silver scandium sulfide (AgScS2) in Pnma was studied in ML-r2SCANh, where its ε_∞ equals 7.1.